Estimates, from a fitted model

ML-estimated energy gap [eV]
NiC₂N₂O₂ | 3.43
NaIn₀.₉₃Fe₀.₀₇O₂ (sodium indium iron oxide) | 3.13
Al₀.₁Cd₀.₈₈Sb₀.₁₂Te₀.₉ | 1.35
In₁.₈₁Ga₀.₁₉HgSe₄ (indium gallium mercury selenide) | 1.44
Zn2(AlS3)(SH) | 4.00
Cu₀.₀₅Ni₀.₉₅Cl₂ (copper nickel chloride) | 3.13
Tl₄CdCl₆ (thallium cadmium chloride) | 3.61
As₀.₁S₀.₉O₂ | 3.81
MgCr₂Se₄ (magnesium chromium selenide) | 1.41
NiH₄Br₂O₂ | 3.56
Ni₀.₄₅Fe₀.₅₅O (nickel iron oxide) | 2.51
K₃Ba₂TaAs₄ (potassium barium tantalum arsenide) | 1.22
Cd₀.₉₂Sb₂Hg₀.₀₈O₆ (No. 136) | 3.08
ScAg(AsS3)2 | 1.72
C₀.₂Si₀.₈ | 1.12
Ca(TbO2)2 | 5.14
Hg(HS)₂ | 2.99
SrBaSnSe₄ (strontium barium tin selenide) | 2.17
Al₁.₆Ga₀.₄Te₃ (aluminum gallium telluride) | 1.55
Tb₁.₆La₀.₄Zr₂O₇ (terbium lanthanum zirconium oxide) (No. 227) | 4.81
InGe0.02As0.98 | 0.46
LaAl₆In₃Fe₃S₁₈ | 1.72
AlSb₀.₅As₀.₅ | 1.69
Nd₄O₄S₃ | 2.65
GaAs₀.₇₁Sb₀.₂₉ | 0.90
YbCd3P3 | 1.04
Na2ZrS3 | 2.80
PbEu2CoO5 | 2.12
HfSc₂O₅ (hafnium scandium oxide) | 5.43
Na₂Be₄Al₀.₀₃B₃.₉₇O₁₁ | 6.92
Li3Ge2P5S18 | 2.91
TiCo0.95SbRh0.05 (F-43m) | 0.99